# ML estimates (not first-principles results)

1. Ti₂WRu₅B₂ in P4/mbm: ML-r2SCAN meta-GGA modulus of rigidity (G) 159 GPa